formula & symmetry & case & theory & remark & result \\
\hline
trigonal Ba$_2$GaTaO$_6$ & P-3m1 & - & ML-HSE & - & predicted E$_g$ 5.12 eV \\
kotoite-type magnesium orthoborate & - & (010) surface plane, from the bulk band edges & ML-r2SCAN+U & - & ionization potential (IP) 6.86 eV \\
tetragonal Ta$_4$ReAs$_4$ & I4/m & (101) surface plane & ML-r2SCAN+rVV10 & - & surface formation energy 1.74 J m-2 \\
a-Al$_{20.6}$Si$_{19.8}$O$_{38.2}$N$_{21.5}$ & - & - & an ML model of a learned potential & - & density 2.81 g/cc \\
Ta$_{0.6}$Dy$_{0.4}$O$_{2.1}$/GaAs heterojunction & - & - & ML-r2SCAN with hybrid band edges & a learned potential made the glass; this method failed a lab check; 4f levels left out & conduction band discontinuity (insulator relative to the semiconductor) 1.58 eV \\
cubic Al$_{13}$RePtAu & F-43m & - & ML-PBEsol + spin-orbit coupling & - & room-temperature resistivity 57 μΩ cm \\
trigonal NaFe(SO$_3$)$_2$ & P3 & (10-11) surface plane & ML-r2SCAN+U & - & surface formation energy 0.35 J m-2 \\
rhombohedral KPt$_3$ & R-3m & (0001) surface plane & ML-RPBE & - & RPBE adsorption energy of NH$_2$ 0.03 eV \\
BP (110) covered by ZrGe & - & - & ML-r²SCAN & - & γ$_{int}$ 1.16 J m-2 \\
K2LaO4 & Pbam & (130) surface & ML-r²SCAN & - & E$_{vac}$ − E$_F$ 3.86 eV \\
monoclinic Ca$_2$Ag$_3$AsO$_6$ & C2/m & - & ML-HSE06 with spin-orbit coupling where it matters, over all directions & - & CBM effective mass 0.48 m0 \\
rhombohedral K$_2$LaInI$_6$ & R3 & - & ML-r2SCAN+rVV10 & - & CBM effective mass 10.0 m0 \\
tetragonal BaO$_2$ (barium peroxide) & P4$_1$2$_1$2 & (101) surface plane & ML-r²SCAN & - & surface formation energy 0.50 J m-2 \\
monoclinic RbCuTeS$_3$ & P2$_1$/c & - & ML-G0W0 with spin-orbit coupling & - & predicted E$_g$ 2.16 eV \\
triclinic Ca$_2$PdSnO$_6$ & P1 & - & ML-r²SCAN & - & m$_h$ 3.5 m0 \\
AgZrTeO6 & P2/c & - & ML-r²SCAN & - & modulus of rigidity 45.9 GPa \\